Properties predicted by machine learning for known or invented materials:

When C8H3NOS2 (P21/c) is calculated with ML-r²SCAN+rVV10 shifted to the HSE06 gap, the onset of direct absorption at 1 per μm is 2.90 eV.
When Sc5MgZr2 (P-1) is calculated with ML-DFT-r2SCAN, the vibrational free energy (50 K) is 29.2 meV/atom.
We ran ML-r²SCAN+rVV10 with HSE06 band edges on H(i) in OS5Sr6 (C2/m) (optimal growth conditions for forming the defect) (remark: further charges may be stable) and found that its formation energy with Fermi level at valence band top (charge +1) is -0.76 eV.
We ran ML-r²SCAN shifted to the HSE06 gap on Ba2SrTeO6 (P21/c) and found that its direct absorption at 589 nm is 0.0 per μm.